ML-r2SCAN+rVV10 gives P63/mmc La(0001) on I-42d MgGeP2(001) (remark: this method failed a lab check) an interface separation energy of 2.91 J m-2.